SrFeSi in P4/nmm was studied in ML-r2SCAN, where its lowest of the three principal unscreened plasma energies equals 0.85 eV.
Within ML-r2SCAN, intermetallic La<sub>2</sub>Hg<sub>2</sub>Sn in P4/mbm, tetragonal is found to have a lowest of the three principal unscreened plasma energies of 2.57 eV.